a-GeYScON (22.9 at.% Ge, 7.6 at.% Y, 7.6 at.% Sc, 48.2 at.% O and 13.6 at.% N) by ML-r2SCAN meta-GGA (remark: a learned potential made the glass) => formation energy -2.32 eV atom⁻¹
a-Se-Si-Ge (12 at.% Si and 10 at.% Ge, balance Se) by ML-r²SCAN+D3 (remark: a learned potential made the glass) => formation energy -0.17 eV atom⁻¹